Machine-learning estimates, not calculations

With ML-estimated HSE06, we obtain for the O_i defect and the As_Ga substitutional defect on neighbouring sites in beta-Ga2O3 a binding energy of the pair in charge state 0 of 1.72 eV.

With ML-predicted HSE06, we obtain for the nearest-neighbour configuration of the Si-on-N substitution and the Li_i defect in h-BN in P63/mmc a complex binding energy with E_F at mid-gap of 1.99 eV.